CoGeNd [P4/nmm] was studied in ML-r²SCAN, where its wavelength (dip in reflectance) equals 487 nm.
BTi₃Zn [Pm3̄m] was studied in ML-r²SCAN, where its wavelength (dip in reflectance) equals 507 nm.
In₃Se₄ [P4̄3m] was studied in ML-r2SCAN+rVV10, where its wavelength (dip in reflectance) equals 696 nm.
Within ML-r2SCAN+rVV10, Au₄Ba₂GeSi₃ [P4̄m2] is found to have a wavelength (dip in reflectance) of 527 nm.